These calculated values have been blurred a little, so none is exact.

The predicted VBO (first layer relative to the second layer) for the interface of Ga0.8125In0.1875As with Ga0.625In0.375As on a (001) InP substrate, using approximate HSE06 with spin–orbit coupling, is 0.30 eV.
In approximate r²SCAN, the Eb (solute–vacancy, positive = attractive) associated with V(Au)-mediated Re(Au) diffusion in Au (gold) is 0.02 eV.
Note on O in place of N at the interface of AlN on GaN(0001) (2.85×10¹⁴ per cm²): energy change on moving the impurity from the main interface site to the N site in the bulk of AlN with approximate HSE06 is 0.45 eV.
For Au(111) deposited on scheelite-type BaWO4(001), the n-type SBH expected from approximate r2SCAN+rVV10 with HSE06 band edges is 2.70 eV.
The approximate r2SCAN with HSE06 band edges number for the p-type SBH of crystalline NbN in contact with a-Al2O3 (remark: a learned potential made the glass; doubtful) is about 4.9 eV.
Result for crystalline Nb3Hf on amorphous Al2O3 with 2 O/nm² between them (remark: a learned potential made the glass), approximate r²SCAN level, unrelaxed work of separation: 3.1 J/m^2.
The entry for Sb for Si in plane 1 (site 2, with 2 Ge and 2 Si as neighbours) at a contact of amorphous Ti0.50(Si,Ge)0.50 on Si0.5Ge0.5, sample 11 records the approximate r2SCAN (VASP, relaxed) ΔE_seg (bulk reference) as -1.16 eV.
Approximate HSE06 puts the migration barrier for 3D percolation for He(i) migration in corundum aluminium oxide (R-3c, charge state 0) at about 2.4 eV.
Note on a complex of a substitutional germanium impurity at the aluminum site and a substitutional lithium impurity at the aluminum site (GeAl–LiAl) in AlN (aluminum nitride): association energy for neutral defects (isolated defects minus complex) with approximate HSE06 is 4.6 eV.
The association energy for Fermi level at the conduction band minimum (isolated defects minus complex) obtained with approximate HSE06 for a complex of a substitutional carbon impurity at the nitrogen site and a substitutional tin impurity at the gallium site (CN–SnGa) in GaN (gallium(III) nitride) is 0.89 eV.
The short answer is that the approximate r²SCAN energy on the Ga site in the fifth atomic layer of GaN relative to the main interface site for the Zn-for-Ga or Zn-for-In substitution at the heterointerface of In0.25Ga0.75N on (0001)-oriented GaN (2D concentration of 2.85×10¹⁴ atoms per cm²) is about 0.1 eV.
The value we adopt for the approximate r²SCAN association energy for V(O)^{••} + V(Y)′′′ -> (V(O)–V(Y))′ (isolated defects minus complex) of an oxygen–yttrium divacancy (VO–VY) in cubic yttrium(III) oxide is about 3.0 eV.
Next is a complex of a substitutional aluminum impurity at the zinc site and a gallium monovacancy (AlZn–VGa) in monoclinic InGaZnO4 (IGZO) (P2/m, chemically ordered alloy) (remark: Al_Zn–v_Ga(-2) can rearrange into a lower defect; Al_Zn–v_Ga can rearrange into a lower defect; v_Ga can rearrange into a lower defect), where approximate HSE06 puts the association energy for Fermi level at the conduction band minimum (isolated defects minus complex) at about 1.3 eV.
Approximate r2SCAN (Ansatz, unrelaxed) puts the ΔE_seg (bulk reference) for the boron impurity occupying silicon site 1 in plane 3, surrounded by 4 Si, at an amorphous Ti0.33Si0.67 contact on silicon (sample 2) at about -0.5 eV.
Approximate r²SCAN predicts the VBO (Al0.25Ga0.75N relative to GaN) for the Al0.25Ga0.75N/GaN(0001) interface to be about -0.2 eV.
The metastable acceptor ionization energy (0/-1) that approximate r²SCAN assigns to La on Zr's site next to a vacancy of O in ZrSiO4 (I41/amd) is about 2.63 eV.
